Machine-learning estimates for real and hypothetical materials (not calculations).

According to ML-DD-RSH-CAM, O vacancy in SrO2 (C2/c) (remark: further charges may be stable) has a transition level above valence band (0/-1) of 4.04 eV.
At the ML-HSE06 level, N on S's site in Mg5Se4S (Immm) (remark: further charges may be stable) shows a transition level above valence band (0/-1) of 0.12 eV.
According to ML-HSE06, the point defect Mg$_\text{Al}$ in orthorhombic ZnAlON (#26) (remark: further charges may be stable) has a transition level above valence band (0/-1) of 0.77 eV.
At the ML-DD-RSH-CAM level, O vacancy in La2P4O9 (P-1) (remark: further charges may be stable) shows a transition level above valence band (0/-1) of 4.52 eV.